Learned estimates of DFT results for possibly hypothetical materials (not first-principles results)

Formula	Space group	Functional	Heat of formation [eV atom⁻¹]
ZnMnTeSe	R3m, #160	ML-r2SCAN+rVV10	-0.7
BaSr3Cu4O8	R-3m	ML-HSEsol	-1.8